Y3Sc4Rh4 [Immm], (013) surface | ML-r2SCAN | γ_surf: 1.29 J/m^2
(131) VW surface [Cmmm] | ML-PBEsol | γ_surf: 3.49 J/m^2
(0001) LiCa2C6S2 surface [R3m] | ML-r2SCAN | γ_surf: 0.24 J/m^2
Mg5Al2Ga [Pbam], (201) surface | ML-r2SCAN | γ_surf: 0.70 J/m^2
(130) NiZn5 surface [Cmmm] | ML-r2SCAN | γ_surf: 1.07 J/m^2
(10-10) Zr4O2N3 surface [P63/mmc] | ML-r2SCAN | γ_surf: 1.83 J/m^2
(11-20) AlF3 surface [R-3c] | ML-r2SCAN | γ_surf: 1.05 J/m^2
(10-11) Na3Tl5Sn2Br18 surface [R3] | ML-r²SCAN+rVV10 | γ_surf: 0.19 J/m^2